Estimated by a model fitted to DFT

formula  system  functional  energy gain upon C_Ga(+1) + Hf_Ga(+1) → C_Ga–Hf_Ga(+2) [eV]
monoclinic Ga2O3  one C atom in place of a host Ga atom immediately neighbouring substitutional Hf on the Ga site  estimated HSE06  0.06